Surrogate-model predictions

ML-predicted HSE06 run on HfZrO4 (Pc), La_Zr-Mn_Zr pair, an ordered alloy (remark: shallow levels aren't counted) finished: transition level for +1/0 relative to the VBM = 0.89 eV
estimated HSE06 run on θ-Al2O3, O vacancy in the first coordination shell of one As atom in place of a host Al atom (remark: shallow levels aren't counted) finished: transition level above valence band (+1/0) = 3.72 eV
ML-predicted HSE06 run on monoclinic ZrO2, first-neighbour pair formed by an extra O atom between lattice sites and La at a site normally held by Zr (remark: shallow levels aren't counted) finished: transition level above valence band (-1/-3) = 2.65 eV
ML-predicted HSE06 run on cubic BN, complex of titanium replacing a boron atom and a carbon interstitial (remark: shallow levels aren't counted) finished: transition level above valence band (0/-1) = 3.45 eV
ML-HSE06 run on 4H-SiC, Ga_Si-Pt_Si pair (remark: shallow levels aren't counted) finished: 0/-1 level, VBM-referenced = 0.8 eV
estimated HSE06 run on bixbyite In2O3, Hf_In-Fe_i pair (remark: shallow levels aren't counted) finished: transition level above valence band (+3/+2) = 1.55 eV
ML-estimated HSE06 run on bulk 2H-MoS2, zirconium substituting for molybdenum beside aluminum replacing a molybdenum atom (remark: shallow levels aren't counted) finished: transition level above valence band (-2/-3) = 0.58 eV
ML-predicted HSE06 run on diamond cubic Si, extra, interstitial Cr atom beside substitutional Li on the Si sublattice (remark: shallow levels aren't counted) finished: ε(+1/0) referenced to the valence band edge = 0.35 eV
ML-predicted HSE06 run on zinc-blende ZnS, complex of Na substituting for Zn and Ta in place of one Zn atom (remark: shallow levels aren't counted) finished: ε(0/-1) referenced to the valence band edge = 3.29 eV
estimated HSE06 run on β-Ga2O3, complex of Fe substituting for Ga and a single Fe atom replacing Ga at nearest-neighbour separation (remark: shallow levels aren't counted) finished: ε(0/-1) referenced to the valence band edge = 3.83 eV
surrogate HSE06 run on α-quartz SiO2, Ag-on-Si substitution as a nearest neighbour of one Cr atom in an interstitial position (remark: shallow levels aren't counted) finished: ε(-2/-3) − E_V = 7.08 eV
ML-HSE06 run on wurtzite GaN, interstitial H atom adjacent to a single Cr interstitial (remark: shallow levels aren't counted) finished: ε(+3/+2) referenced to the valence band edge = 1.06 eV
estimated HSE06 run on C-type Y2O3, manganese on the yttrium site next to a W_Y substitution (remark: shallow levels aren't counted) finished: -2/-3 thermodynamic level (from VBM) = 5.52 eV
estimated HSE06 run on germanium, interstitial Li atom paired with an extra Li atom between lattice sites at nearest-neighbour distance (remark: shallow levels aren't counted) finished: transition level above valence band (+2/0) = 0.63 eV
ML-estimated HSE06 run on monoclinic HfO2, 1NN complex of a single Sc atom replacing Hf with a single Cd atom replacing Hf (remark: shallow levels aren't counted) finished: +2/+1 level relative to the VBM = 0.08 eV
ML-HSE06 run on wurtzite AlN (P63mc), nearest-neighbor pair of Ti in place of one Al atom and substitutional Fe on the Al sublattice (remark: shallow levels aren't counted) finished: +1/0 thermodynamic level (from VBM) = 2.6 eV
ML-predicted HSE06 run on zinc-blende ZnSe (F-43m), extra, interstitial iron atom paired with interstitial oxygen (remark: shallow levels aren't counted) finished: transition level above valence band (+2/+1) = 0.54 eV
ML-HSE06 run on fluorite CaF2, Sn substituting for Ca next to substitutional Re on the Ca site (remark: shallow levels aren't counted) finished: ε(+1/0) above the valence band maximum = 6.54 eV
estimated HSE06 run on hafnon (HfSiO4), substitutional N on the O sublattice next to a Ti atom occupying a Si site (remark: shallow levels aren't counted) finished: -1/-2 thermodynamic level (from VBM) = 5.7 eV
ML-HSE06 run on rhombohedral perovskite LaAlO3, nearest-neighbour configuration of Zr on the Al sublattice and the V_Al defect (remark: shallow levels aren't counted) finished: ε(+1/-2) referenced to the valence band edge = 0.98 eV
estimated HSE06 run on zincite (ZnO), B on Zn's site next to Sb on Zn's site (remark: shallow levels aren't counted) finished: location of ε(+4/+3) above the valence band edge = 1.14 eV
ML-predicted HSE06 run on orthorhombic Si2N2O, 1NN complex of La substituting for Si with a single Sr atom replacing Si (remark: shallow levels aren't counted) finished: transition level above valence band (-2/-3) = 3.53 eV
ML-predicted HSE06 run on cubic InP (F-43m), single O atom replacing P directly beside one Ga atom in place of a host P atom (remark: shallow levels aren't counted) finished: ε(+2/+1) referenced to the valence band edge = 0.25 eV